Approximate values from a learned model for materials that may not exist

We ran ML-r2SCAN+D3 on a-Ga–Si–Te–S (7 at.% Ga, 10 at.% Si, 53 at.% Te and 30 at.% S) (remark: a learned potential made the glass) and found that its estimated bandgap without tail states is 1.1 eV.

We ran ML-r2SCAN+U on tetragonal Al₅Cr₃O₁₂ (aluminum chromium oxide) [I-42m] and found that its average linear thermal expansion coefficient at 300 K is 5 ppm/°C.

We ran ML-r2SCAN with hybrid band edges on amorphous BYO₃ on top of GaSb (remark: a learned potential made the glass; this method failed a lab check) and found that its conduction band offset of BYO₃ with respect to GaSb is 2.9 eV.

When Ba2Mo2Pd10Au [P2] is calculated with ML-DFT-r2SCAN, the resistivity ρ at 300 K is 56 uOhm cm.

We ran ML-r2SCAN+rVV10 on the (010) surface of CsHoMnTe3 [Cmcm] (remark: 4f levels left out) and found that its IP is 2.8 eV.

When orthorhombic Bi₂SiO₅ [Pnma] is calculated with ML-DFT-HSE06 (remark: without LO-TO splitting), the highest optical phonon frequency at Γ is 1005 1/cm.

When the Ir(001)/AlN(11−20) interface is calculated with ML-r2SCAN+rVV10 with HSE06 band edges, the Schottky barrier to the conduction band is 3.3 eV.

We ran ML-r2SCAN+D4 on a (111)-oriented surface of cubic Pb₂RhTaO₆ (lead rhodium tantalum oxide) [Fm-3m] and found that its γ_surf is 1.3 J/m^2.

When Bi vacancy in Rb2K2HgBi2 [R-3m] is calculated with ML-DFT-HSE06 (remark: further charges may be stable), the (+/0) charge transition level above the VBM is 0.9 eV.

We ran ML-DFT-r2SCAN on monoclinic Zr₂NiGa₃ intermetallic [Cm] and found that its ΔEf is -0.7 eV per atom.

We ran ML-HSE06 + SOC on the junction between MgS and InAs₁₋ₓSbₓ (x = 0.0625) grown on GaAs(001) (remark: this method failed a lab check) and found that its valence band offset of MgS with respect to InAs₀.₉₃₇₅Sb₀.₀₆₂₅ is -2.5 eV.

When substitutional thulium on the copper site in monoclinic Cu₃In₂GaSe₆ [C2] is calculated with an ML model of the study of a defect (r2SCAN, against HSE06's band edges) (remark: further charges may be stable), the energy of formation of the defect with the Fermi energy at the gap centre, in the growth limit that favours it is 1.7 eV.